# Neural-network predictions

Compound	Space group	System	Theory	Remark	Result
GaIn4	P4/nbm	one gallium and one indium atom with their lattice sites swapped, charge: 0	ML-r2SCAN	-	energy to exchange two nearby atoms 0.14 eV
Hf4CuSi4–AlGaN2(0001) interface	-	-	ML-r2SCAN with HSE06 band edges	this method failed a lab check	electron barrier 1.06 eV
monoclinic AlGa3N4(010) [wurtzite (11-20)] grown on orthorhombic ScSi(010)	-	-	ML-r2SCAN+rVV10	this method failed a lab check	work of separation 2.16 J/m²
Fm-3m BaF2(111) on Cmc21 K2Se3(010)	-	-	ML-r2SCAN+rVV10	this method failed a lab check	work of separation 0.42 J/m²